ML-r²SCAN+rVV10 with HSE06 band edges gives monolayer WSSe (Se side down) on Sn(100) (remark: this method failed a lab check) a Schottky barrier height for electrons of 1.04 eV.
ML-r²SCAN+rVV10 with HSE06 band edges predicts that the monolayer zirconium trisulfide/titanium nitride (100) interface (remark: this method failed a lab check) has a Schottky barrier height for electrons of 0.15 eV.
ML-r²SCAN+rVV10 with HSE06 band edges gives the monolayer tin selenide/copper (110) interface (remark: this method failed a lab check) a Schottky barrier height for electrons of 0.56 eV.
ML-r²SCAN+rVV10 with HSE06 band edges gives the monolayer h-BN/palladium (100) interface (remark: this method failed a lab check) a Schottky barrier height for electrons of 2.88 eV.
ML-r²SCAN+rVV10 with HSE06 band edges gives the monolayer palladium disulfide/niobium nitride (100) interface (remark: this method failed a lab check) a Schottky barrier height for electrons of 0.80 eV.
ML-r²SCAN+rVV10 with HSE06 band edges predicts that the monolayer WSSe (Se side down)/nickel (100) interface (remark: this method failed a lab check) has a Schottky barrier height for electrons of 0.98 eV.
ML-r²SCAN+rVV10 with HSE06 band edges predicts that the monolayer molybdenum ditelluride/titanium (10-10) interface (remark: this method failed a lab check) has a Schottky barrier height for electrons of 0.76 eV.
ML-r²SCAN+rVV10 with HSE06 band edges predicts that the monolayer zirconium disulfide/iridium (110) interface (remark: this method failed a lab check) has a Schottky barrier height for electrons of 0.69 eV.
ML-r²SCAN+rVV10 with HSE06 band edges predicts that the monolayer antimonene/magnesium (10-10) interface (remark: this method failed a lab check) has a Schottky barrier height for electrons of 0.65 eV.
ML-r²SCAN+rVV10 with HSE06 band edges gives the monolayer tin monoxide/Ti2CCl2 interface (remark: this method failed a lab check) a Schottky barrier height for electrons of 2.63 eV.
ML-r²SCAN+rVV10 with HSE06 band edges predicts that the monolayer titanium trisulfide/zirconium nitride (100) interface (remark: this method failed a lab check) has a Schottky barrier height for electrons of 0.11 eV.
ML-r²SCAN+rVV10 with HSE06 band edges gives monolayer MoS2 on ZrSiS (remark: this method failed a lab check) a Schottky barrier height for electrons of 0.74 eV.